Surrogate-model predictions

With ML-HSE06, we obtain for a B-for-Si substitution adjacent to a Ca-for-C substitution (B_Si–Ca_C) in 4H-silicon carbide a binding energy of the complex (neutral defects, positive if bound) of 3.31 eV. Calculations on Si on Hf's site next to interstitial Mn in monoclinic HfO2 in P21/c with ML-HSE06 yield a binding energy of the complex (Si_Hf²⁻ + Mn_i¹⁻ ⇌ (Si_Hf–Mn_i)³⁻, positive if bound) of 0.57 eV. With ML-predicted HSE06, we obtain for substitutional As adjacent to substitutional Pd (As_Si–Pd_Si) in diamond cubic silicon a binding energy of the complex (neutral defects, positive if bound) of 1.06 eV.